# Output of a DFT surrogate for materials that may not exist (not calculations)

ML-r²SCAN predicts that the Ag3Nb/a-Al2O3 interface (remark: a learned potential made the glass) has a unrelaxed work of separation of 0.61 J/m². ML-r²SCAN gives PbIr on amorphous HfO2 with 4.5 O/nm² between them (remark: a learned potential made the glass) a unrelaxed work of separation of 1.79 J/m². ML-r²SCAN gives crystalline NbZr on amorphous Al2O3 with 4.5 O/nm² between them (remark: a learned potential made the glass) a unrelaxed work of separation of 2.63 J/m². ML-r²SCAN gives the Os3Sb/a-SiO2 interface (remark: a learned potential made the glass) a unrelaxed work of separation of 0.08 J/m². ML-r²SCAN predicts that crystalline TaZrC2 on amorphous HfSiO4 with 4.5 O/nm² between them (remark: a learned potential made the glass) has a unrelaxed work of separation of 1.89 J/m². ML-r²SCAN predicts that the crystalline V3Ir/a-ZrO2 interface (remark: a learned potential made the glass) has a unrelaxed work of separation of 3.72 J/m². ML-r²SCAN gives the La3Cr/a-HfO2 interface (remark: a learned potential made the glass) a unrelaxed work of separation of 3.10 J/m². ML-r²SCAN gives W3Ca on amorphous Al2O3 with 4.5 O/nm² between them (remark: a learned potential made the glass) a unrelaxed work of separation of 2.25 J/m². ML-r²SCAN predicts that crystalline Ni3Pt on amorphous HfSiO4 with 7 O/nm² between them (remark: a learned potential made the glass) has a unrelaxed work of separation of 1.21 J/m². ML-r²SCAN gives the VRu/a-Al2O3 interface (remark: a learned potential made the glass) a unrelaxed work of separation of 2.33 J/m². ML-r²SCAN predicts that the crystalline IrN/a-ZrO2 interface, interfacial oxygen 7 nm⁻² (remark: a learned potential made the glass) has a unrelaxed work of separation of 2.91 J/m². ML-r²SCAN predicts that the largely disordered Ta3Ca/a-Al2O3 interface, interfacial oxygen 4.5 nm⁻² (remark: a learned potential made the glass) has a unrelaxed work of separation of 2.89 J/m². ML-r²SCAN gives Ta3Sb on amorphous SiO2 (remark: a learned potential made the glass) a unrelaxed work of separation of 0.45 J/m². ML-r²SCAN predicts that the Fe3Ni/a-Al2O3 interface (remark: a learned potential made the glass) has a unrelaxed work of separation of 1.82 J/m². ML-r²SCAN gives crystalline Ta3YN4 on amorphous HfO2 (remark: a learned potential made the glass) a unrelaxed work of separation of 1.83 J/m². ML-r²SCAN predicts that the Bi3Tl/a-Al2O3 interface (remark: a learned potential made the glass) has a unrelaxed work of separation of 0.26 J/m².